Estimates, from a fitted model

ML-estimated S-wave velocity [km·s⁻¹]
TiRuSb: 2.55
SePt$_{3}$: 1.59
Mn$_{0.3}$Mo$_{0.7}$O$_{2}$: 3.08
Cu$_{2}$Al$_{0.05}$Ge$_{0.95}$Se$_{3}$: 2.06
Cu$_{2}$Ga$_{0.29}$Ge$_{0.71}$Se$_{3}$: 2.15
FeHg1.5S0.5: 1.42
LiTbZnSb2: 2.10
P$_{5}$Tb: 3.10
Ag$_{2}$S$_{0.92}$Se$_{0.08}$: 1.14
cubic ZrIrIn (F-43m, #216): 2.10
AgCdInSe$_{3}$: 1.54
Li$_{2}$B$_{2}$O$_{5}$: 3.88